ML-HSE06 + SOC gives a Ge/In₀.₅Al₀.₃₁₂₅Ga₀.₁₈₇₅P heterostructure, coherently strained to (110)-oriented Ge (remark: this method failed a lab check) a valence-band offset (first layer minus the second layer) of 1.2 eV.
ML-HSE06 + SOC predicts that In0.6875Ga0.3125P/Al0.5Ga0.5As0.75P0.25 on InP(001) (remark: this method failed a lab check) has a valence-band offset (first layer minus the second layer) of -0.2 eV.
ML-HSE06 + SOC gives a CdS/AlP₀.₃₁₂₅Sb₀.₆₈₇₅ heterostructure, coherently strained to (001)-oriented InP (remark: this method failed a lab check) a valence-band offset (first layer minus the second layer) of -1.6 eV.
ML-HSE06 + SOC predicts that an InSb/GaAs₀.₅Sb₀.₅ heterostructure, coherently strained to (001)-oriented InP (remark: this method failed a lab check) has a valence-band offset (first layer minus the second layer) of 0.8 eV.
ML-HSE06 + SOC gives In0.0625Al0.6875Ga0.25As0.1875Sb0.8125/Al0.6875Ga0.3125Sb on InAs(001) (remark: this method failed a lab check) a valence-band offset (first layer minus the second layer) of -0.1 eV.
ML-HSE06 + SOC gives a GaAs₀.₀₆₂₅P₀.₃₁₂₅Sb₀.₆₂₅/In₀.₀₆₂₅Al₀.₉₃₇₅P heterostructure, coherently strained to (001)-oriented In₀.₀₆₂₅Al₀.₉₃₇₅P (remark: this method failed a lab check) a valence-band offset (first layer minus the second layer) of 1.9 eV.
ML-HSE06 + SOC gives In0.5Al0.1875Ga0.3125As/Al0.75Ga0.25As0.25Sb0.75 on InP(001) (remark: this method failed a lab check) a valence-band offset (first layer minus the second layer) of -0.5 eV.
ML-HSE06 + SOC gives a Hg₀.₅Cd₀.₅S₀.₈₁₂₅Te₀.₁₈₇₅/InAs₀.₈₇₅Sb₀.₁₂₅ heterostructure, coherently strained to (001)-oriented InP (remark: this method failed a lab check) a valence-band offset (first layer minus the second layer) of -0.8 eV.
ML-HSE06 + SOC gives a GaAs₀.₇₅Sb₀.₂₅/In₀.₈₁₂₅Ga₀.₁₈₇₅As₀.₇₅P₀.₂₅ heterostructure, coherently strained to (001)-oriented GaP (remark: this method failed a lab check) a valence-band offset (first layer minus the second layer) of 0.3 eV.
ML-HSE06 + SOC gives In0.75Al0.25As/In0.8125Al0.1875P on Ge(110) (remark: this method failed a lab check) a valence-band offset (first layer minus the second layer) of 0.6 eV.
ML-HSE06 + SOC gives In0.0625Al0.0625Ga0.875As0.9375Sb0.0625/In0.3125Al0.6875P on GaAs(001) (remark: this method failed a lab check) a valence-band offset (first layer minus the second layer) of 0.9 eV.
ML-HSE06 + SOC predicts that an In₀.₅₆₂₅Al₀.₄₃₇₅As/In₀.₈₇₅Ga₀.₁₂₅As₀.₃₁₂₅P₀.₆₈₇₅ heterostructure, coherently strained to (110)-oriented In₀.₃₇₅Al₀.₆₂₅As (remark: this method failed a lab check) has a valence-band offset (first layer minus the second layer) of 0.1 eV.